Machine-learning estimates, not calculations

compound	functional	remark	result
Ibam SiS2(010) on Fm-3m CeO2(110)	surrogate r2SCAN+rVV10	-	interface separation energy 0.3 J m⁻²
cubic Co2MnSi(111)/D0a Cu3Al(100) junction	surrogate r2SCAN+rVV10	-	interface separation energy 3.4 J m⁻²
Cu(001) on a diamond-structured C(111) substrate	surrogate r2SCAN+rVV10	this method failed its lab check	work of interfacial separation per unit area 1.6 J m⁻²
Mg(0001) on a SnO2-terminated BaSnO3(001) substrate	surrogate r2SCAN+rVV10	this method failed a lab check: a work of adhesion's change between two substrates	work of interfacial separation per unit area 2 J m⁻²
monoclinic Pt5Se4(001)/orthorhombic YF3(111) junction	surrogate r2SCAN+rVV10	this method failed a lab check: work of separation	interface separation energy 0.5 J m⁻²
tetragonal Fe2B(101)/inverse perovskite Ti3InN(100) junction	surrogate r2SCAN+rVV10	-	interface separation energy 4 J m⁻²
orthorhombic Cu2SnTe3(121)/TiSi2(010) [Fddd] junction	surrogate r2SCAN+rVV10	-	interface separation energy 1.5 J m⁻²
cubic LaZn(110)/cubic Ba3SnO(100) junction	surrogate r2SCAN+rVV10	-	interface separation energy 1.4 J m⁻²
tetragonal Ti4O5(101)/rhombohedral Bi(0001) junction	surrogate r2SCAN+rVV10	-	interface separation energy 1.7 J m⁻²
cubic PrB6(111)/trigonal MgAl2C2(0001) junction	surrogate r2SCAN+rVV10	this method failed a lab check: work of separation	interface separation energy 1.6 J m⁻²
Fm-3m ThN(100) on P6422 TaSi2(10-11)	surrogate r2SCAN+rVV10	-	interface separation energy 2.2 J m⁻²
hexagonal Zr5Al3C(10-10)/orthorhombic PtGe2(110) junction	surrogate r2SCAN+rVV10	-	interface separation energy 2.8 J m⁻²
rutile-type IrO2(100)/cubic ZnAl2O4(110) junction	surrogate r2SCAN+rVV10	this method failed a lab check: work of separation	interface separation energy 2.5 J m⁻²
cubic ScPd3(100)/cubic KMgF3(100) junction	surrogate r2SCAN+rVV10	this method failed a lab check: work of separation	interface separation energy 1 J m⁻²
Cmce Ga(111) on I4/mcm CsN3(110)	surrogate r2SCAN+rVV10	this method failed a lab check: work of separation	interface separation energy 0.2 J m⁻²
hexagonal Pt2Si3(0001)/NaCl-type ErAs(100) junction	surrogate r2SCAN+rVV10	-	interface separation energy 1.7 J m⁻²
R-3m KYS2(0001) on Pnnm RuSb2(101)	surrogate r2SCAN+rVV10	-	interface separation energy 0.3 J m⁻²
tetragonal NbAs(103)/antifluorite Ir2P(110) junction	surrogate r2SCAN+rVV10	-	interface separation energy 2.5 J m⁻²
P4/mmm FePt(100) on Fm-3m LaH2(110)	surrogate r2SCAN+rVV10	-	interface separation energy 2.5 J m⁻²
face-centered cubic Ac(111)/CsCl-type TbMg(111) junction	surrogate r2SCAN+rVV10	-	interface separation energy 1.6 J m⁻²
tetragonal TiSb2(101)/cubic KBr(110) junction	surrogate r2SCAN+rVV10	this method failed a lab check: work of separation	interface separation energy 0.5 J m⁻²
hexagonal LaGa2(10-11)/NaCl-type TbAs(100) junction	surrogate r2SCAN+rVV10	-	interface separation energy 1.3 J m⁻²
rhombohedral NaInSe2(11-20)/ReO3-type ScF3(110) junction	surrogate r2SCAN+rVV10	-	interface separation energy 0.9 J m⁻²
tetragonal Ca4As2O(101)/rhombohedral RbLuS2(0001) junction	surrogate r2SCAN+rVV10	-	interface separation energy 0.6 J m⁻²